# ML estimates for materials that may not exist

Compound; Symmetry; Case; Method; Remark; Transition level ε(0/1-) measured from the VBM [eV]
orthorhombic Mg8B5N10I; Imma; silicon atom occupying a nitrogen lattice site (Si_N); ML-r2SCAN with HSE06 band edges; further charges may be stable; 2.79
monoclinic SrGa2Ge2O8; P21/c; nitrogen atom occupying an oxygen lattice site (N_O); ML-r2SCAN with HSE06 band edges; further charges may be stable; 3.13